# Estimates from a network trained on simulations (not first-principles results)

compound; method; remark; Ec − EF at the interface [eV]
monolayer tin monosulfide/vanadium(110); ML-r2SCAN+rVV10 with HSE06 band edges; this method failed a lab check; 0.94
monolayer hafnium disulfide/tantalum(110); ML-r2SCAN+rVV10 with HSE06 band edges; this method failed a lab check; 0.50
monolayer tin monosulfide/magnesium(101̄0); ML-r2SCAN+rVV10 with HSE06 band edges; this method failed a lab check; 0.55
monolayer bismuth oxyiodide/gold(111); ML-r2SCAN+rVV10 with HSE06 band edges; this method failed a lab check; -0.23
monolayer phosphorene/platinum(100); ML-r2SCAN+rVV10 with HSE06 band edges; this method failed a lab check; 0.28
monolayer GeSe on Pd(110); ML-r2SCAN+rVV10 with HSE06 band edges; this method failed a lab check; 1.00
monolayer molybdenum disulfide/ruthenium aluminide (110); ML-r2SCAN+rVV10 with HSE06 band edges; this method failed a lab check; 0.79
monolayer SnSe2 on VN(100); ML-r2SCAN+rVV10 with HSE06 band edges; this method failed a lab check; 0.04